Neural-network predictions for real and hypothetical materials:

When EuMg3Fe4O12 [Im-3] is calculated with ML-r²SCAN+U, the net magnetic moment is 0.695 μB/atom. We ran ML-r²SCAN+rVV10 on La5Te4Sb [I4/m] and found that its width of hyperbolic range is 0.000 eV. We ran ML-r²SCAN shifted to the HSE06 gap on La2SrTiO6 [P-1] and found that its Abbe number is 33.2. We ran ML-r2SCAN meta-GGA on Y3Ag13B2 [P6/mmm] and found that its rms Fermi velocity is 4.72 ×10⁵ m/s. We ran ML-r2SCAN meta-GGA on Ba3In3Ir2RhF18 [P3m1] and found that its vibrational free energy (100 K) is 38.6 meV/atom. We ran ML-r2SCAN meta-GGA on Dy3BeCrSe7 [P63] (remark: 4f levels left out) and found that its estimated gap slope with log volume is 2.50 eV. We ran ML-r²SCAN+rVV10 on Hf2N2Po [P-3m1] and found that its Young's modulus is 173 GPa. We ran ML-r²SCAN+rVV10 on C10H12ICl3O6S [P21/m] and found that its hole density of states mass is 8.1 m_e. We ran ML-r2SCAN meta-GGA on BaMn4TiO(AsO4)4 [P4212] (at T = 300 K) and found that its lattice thermal diffusivity is 0.74 mm²/s. We ran ML-HSE06 hybrid DFT on C12H11CdF2N5S3 [P-1] and found that its estimated least direct gap is 3.93 eV. We ran ML-r²SCAN+rVV10 on silica(100) [P41212] on top of potassium lutetium sulfide (10-14) and found that its shortest distance across is 2.04 Å. We ran ML-r²SCAN+rVV10 on the (0 1 0) facet of Sn4TeSe3 [Pmn21] (from the bulk band edges) and found that its electron affinity is 3.76 eV. We ran ML-DD-RSH-CAM on the point defect Si_Ga in AgGa3As2Se2 [P-4m2] (remark: further charges may be stable) and found that its transition level below conduction band (+1/0) is 0.03 eV. We ran ML-r2SCAN meta-GGA on Al3Ru2Au [P4/mmm] and found that its resistivity times mean free path is 14.8 ×10⁻¹⁶ Ω m². When glassy 80TiO2-20BaO (mol%) is calculated with ML-r²SCAN+rVV10 (remark: a learned potential made the glass), the mean coordination of the cations is 6.21. We ran ML-r²SCAN+rVV10 on potassium telluride (111) on top of cadmium telluride (111)B and found that its interface dipole is -2.00 eV. When NiRh4Ga7 [P-1] is calculated with ML-r2SCAN meta-GGA, the cohesive energy with spin-orbit coupling is 4.33 eV/atom. We ran ML-r²SCAN+rVV10 shifted to the HSE06 gap on Pr2Te2BrCl [Cm] and found that its onset of direct absorption at 10 per μm is 2.69 eV. When MgAlV6CoRh2 [P3m1] is calculated with ML-r2SCAN meta-GGA, the resistivity times mean free path is 26.8 ×10⁻¹⁶ Ω m². When CsRbAgBr3 [P21/m] is calculated with ML-r²SCAN+rVV10, the hole density of states mass is 6.4 m_e. When the point defect F_Se in HgMg2Se3 [Cc] (at the defect's most favorable μ limit) is calculated with ML-r²SCAN+rVV10 with HSE06 band edges (remark: further charges may be stable), the formation energy with Fermi level at valence band top (charge 0) is 1.98 eV. When Zr3TaCs8 [R-3m] is calculated with ML-r²SCAN+rVV10, the interband ε2 (0.5 eV) is 24.6. When an InGaP2(100) [zincblende (110)]/holmium oxide (110) heterostructure is calculated with ML-r²SCAN+rVV10 with HSE06 band edges (remark: 4f levels left out), the conduction offset (film less substrate) is -1.28 eV. We ran ML-r²SCAN+U and HSE06 on MnPtTeO6 [P-31c] and found that its strongest infrared line is 535 cm-1.